Estimated by a model fitted to DFT

estimated r2SCAN+rVV10 gives InN(10-10) [P63mc]/ScF3(100) [Pm-3m] a work of separation of 0.98 J/m2.
estimated r2SCAN+rVV10 gives Ti5Se4(100) [I4/m]/CdBr2(0001) [P63mc] [4H polytype] (remark: this method failed a lab check: work of separation) a work of separation of 0.25 J/m2.
estimated r2SCAN+rVV10 predicts that IrO2(100) [P42/mnm]/Nb3Se4(10-10) [P63/m] has a work of separation of 2.11 J/m2.
estimated r2SCAN+rVV10 gives NaInSe2(11-20) [R-3m]/LaOF(100) [P4/nmm] a work of separation of 0.97 J/m2.
estimated r2SCAN+rVV10 gives ZrMo2(100) [Fd-3m]/W(110) [Im-3m] a work of separation of 5.18 J/m2.
estimated r2SCAN+rVV10 gives VIr3(111) [Pm-3m]/Ta(110) [Im-3m] a work of separation of 5.86 J/m2.
estimated r2SCAN+rVV10 predicts that TaN(100) [Fm-3m]/MoGe2(100) [Pnma] has a work of separation of 2.16 J/m2.
estimated r2SCAN+rVV10 gives HgIn(11-20) [R-3m]/Cu(111) [Fm-3m] a work of separation of 1.9 J/m2.